Ag1 Ba2 Bi1 O12 Ti4 (No. 38) | ML-r²SCAN+rVV10 | incompressibility: 113 GPa